Machine-learning estimates, not calculations

We ran ML-predicted r²SCAN+rVV10 on a film of SrSn(001) [Cmcm] on TiRu(100) [Pm-3m] and found that its ideal work of separation is 2.45 J m⁻².

When a film of SiTe2(0001) [P-3m1] on VRh3(100) [Pm-3m] is calculated with ML-predicted r²SCAN+rVV10, the ideal work of separation is 2.81 J m⁻².

When a film of Ti6Ge5(010) [Ibam] on Ru5Si3(010) [Pbam] is calculated with ML-predicted r²SCAN+rVV10, the ideal work of separation is 4.33 J m⁻².

When a film of Cr2AlC(10-10) [P63/mmc] on RbLuO2(10-14) [R-3m] is calculated with ML-predicted r²SCAN+rVV10 (remark: this method failed a lab check: work of separation), the ideal work of separation is 0.73 J m⁻².

We ran ML-predicted r²SCAN+rVV10 on a film of V2AlC(10-10) [P63/mmc] on MgAu(110) [Pm-3m] and found that its ideal work of separation is 1.7 J m⁻².

We ran ML-predicted r²SCAN+rVV10 on the diamond-structured C(110)–Pt(111) interface (remark: this method failed its lab check) and found that its ideal work of separation is 4.18 J m⁻².

When Pm-3m TbZn(110) on Cmcm FeAl6(100) is calculated with ML-predicted r²SCAN+rVV10, the ideal work of separation is 2.35 J m⁻².

When a film of Sr2Ge(010) [Pnma] on YCrO3(110) [Pnma] is calculated with ML-predicted r²SCAN+rVV10, the ideal work of separation is 1.98 J m⁻².

We ran ML-predicted r²SCAN+rVV10 on a film of BaF2(111) [Fm-3m] on K3As(0001) [P63/mmc] and found that its ideal work of separation is 0.3 J m⁻².

We ran ML-predicted r²SCAN+rVV10 on a film of NaBr(100) [Fm-3m] on LiZnP(110) [F-43m] and found that its ideal work of separation is 0.29 J m⁻².

We ran ML-predicted r²SCAN+rVV10 on a film of CuAu(101) [P4/mmm] on Pt(110) [Fm-3m] and found that its ideal work of separation is 3.32 J m⁻².

We ran ML-predicted r²SCAN+rVV10 on the ScN(001)–AgMg(110) interface (remark: this method failed its lab check) and found that its ideal work of separation is 1.03 J m⁻².

We ran ML-predicted r²SCAN+rVV10 on a film of HoTe(100) [Fm-3m] on LuPd(100) [Pm-3m] and found that its ideal work of separation is 1.76 J m⁻².

When I-42m Cu2CdSiTe4(001) on Pnma AlO2H(100) is calculated with ML-predicted r²SCAN+rVV10, the ideal work of separation is 0.38 J m⁻².

When a film of Ta(100) [Im-3m] on Nb5Si3(100) [I4/mcm] is calculated with ML-predicted r²SCAN+rVV10, the ideal work of separation is 4.44 J m⁻².

When a film of Ni3C(10-14) [R-3c] on LiGa(100) [Fd-3m] is calculated with ML-predicted r²SCAN+rVV10, the ideal work of separation is 3.26 J m⁻².

When a film of CsS(010) [Immm] on La2O3(0001) [P-3m1] is calculated with ML-predicted r²SCAN+rVV10, the ideal work of separation is 0.45 J m⁻².

When Fd-3m HfMo2(111) on C2/m ZnV2O6(10-1) is calculated with ML-predicted r²SCAN+rVV10 (remark: this method failed a lab check: work of separation), the ideal work of separation is 3.72 J m⁻².

When F-43m ZnSe(100) on Pmc21 InGaN2(100) [wurtzite (11-20)] is calculated with ML-predicted r²SCAN+rVV10, the ideal work of separation is 1.61 J m⁻².

We ran ML-predicted r²SCAN+rVV10 on a film of YGe3(001) [Cmcm] on VN(100) [Fm-3m] and found that its ideal work of separation is 1.44 J m⁻².

When Pm-3m VRh3(100) on Cmcm ZrSi2(010) is calculated with ML-predicted r²SCAN+rVV10, the ideal work of separation is 5.91 J m⁻².

When a film of YSb(100) [Fm-3m] on Mg3NF3(100) [Pm-3m] is calculated with ML-predicted r²SCAN+rVV10 (remark: this method failed a lab check: work of separation), the ideal work of separation is 1.3 J m⁻².

We ran ML-predicted r²SCAN+rVV10 on a film of Al(100) [Fm-3m] on Y2Ti2O7(100) [Fd-3m] (remark: this method failed a lab check: work of separation) and found that its ideal work of separation is 1.35 J m⁻².

We ran ML-predicted r²SCAN+rVV10 on a film of Bi2Te2Se(0001) [R-3m] on Ga2O3(0001) [R-3c] and found that its ideal work of separation is 0.38 J m⁻².

When a film of Ru5Si3(110) [Pbam] on Tm(0001) [P63/mmc] is calculated with ML-predicted r²SCAN+rVV10, the ideal work of separation is 4.34 J m⁻².

We ran ML-predicted r²SCAN+rVV10 on F-43m HfPdSn(110) on P21/m ZrS3(001) and found that its ideal work of separation is 1.36 J m⁻².

We ran ML-predicted r²SCAN+rVV10 on a film of Rh(111) [Fm-3m] on Sb2S3(101) [Pnma] (remark: this method failed a lab check: work of separation) and found that its ideal work of separation is 2.13 J m⁻².

We ran ML-predicted r²SCAN+rVV10 on a film of AlSb(100) [F-43m] on Ba2PdF6(100) [Cmce] and found that its ideal work of separation is 1.61 J m⁻².

When a film of P(010) [Cmce] on BeTe(110) [F-43m] is calculated with ML-predicted r²SCAN+rVV10, the ideal work of separation is 0.22 J m⁻².

We ran ML-predicted r²SCAN+rVV10 on a film of Sn(101) [I41/amd] on Hf(10-10) [P63/mmc] and found that its ideal work of separation is 2.89 J m⁻².

We ran ML-predicted r²SCAN+rVV10 on a film of MoO2(100) [P42/mnm] on ThN(100) [Fm-3m] and found that its ideal work of separation is 2.57 J m⁻².

We ran ML-predicted r²SCAN+rVV10 on a film of ZrRh3(110) [Pm-3m] on YRh2(100) [Fd-3m] and found that its ideal work of separation is 3.95 J m⁻².